# Output of a DFT surrogate for real and hypothetical materials

compound	symmetry	system	functional	remark	result
monoclinic Cr(SeO4)F	C2/c, monoclinic	-	ML-r2SCAN+U	-	zone-center wavenumber νLO of the highest longitudinal mode 963 cm-1
CdReO3F3	Pmn21	-	ML-HSE	-	estimated Eg (with SOC) 4.90 eV
CrCoCa	Imm2	-	ML-r²SCAN	-	crystallographic density Dx 4.34 g/cm³
tetragonal HfSc2TiCu2	P4mm, tetragonal	-	ML-r²SCAN	-	elastic stiffness constant C66 43.2 GPa
Ti3Bi	I4/mmm	-	ML-r²SCAN	-	(ρλ)_max (worst transport axis) 27.8 ×10⁻¹⁶ Ω m²
trigonal NbGeP	P3m1, trigonal	-	ML-r²SCAN	-	magnetic moment per atom 0.000 μ_B/atom
tetragonal Ti2WHg	P4/mmm, tetragonal	-	ML-r²SCAN	-	unscreened free-carrier plasma energy ħω_p 4.29 eV
MnCuBi	P4/nmm	-	ML-r²SCAN	-	magnitude of the spin polarisation P at the Fermi energy 0.1 %
monoclinic RbPuF5	C2/c, monoclinic	-	ML-r²SCAN	-	estimated Eg^dir 1.45 eV
ScRh on GaAs(100)	-	-	ML-r2SCAN with HSE06 band edges	this method failed a lab check	hole barrier height 0.82 eV
Zr2PtGe	P21/m	-	ML-r²SCAN	-	cohesive energy with SOC 6.07 eV atom⁻¹
monoclinic MgMnSi2O6	C2/c, monoclinic	-	ML-r2SCAN+U	-	zone-center wavenumber νLO of the highest longitudinal mode 1138 cm-1
trigonal RbCoMo2O8	P-3m1, trigonal	-	ML-HSE	-	estimated Eg (with SOC) 3.93 eV
rhombohedral BeCdMo2O8	R-3m, rhombohedral	molybdenum antisite on the cadmium site (Mo_Cd), in the growth regime where the defect forms most readily	ML-r2SCAN with HSE06 band edges	further charges may be stable	ΔEf(q = +2) with the Fermi energy at the VBM -3.73 eV
orthorhombic YRuSn2	Cmcm, orthorhombic	-	ML-r²SCAN	-	logarithmic volume derivative of the magnetic moment 2.32
monoclinic Cd3Te2S	Cc, monoclinic	-	ML-r2SCAN+rVV10	-	phonon free energy at 100 K 13.5 meV/atom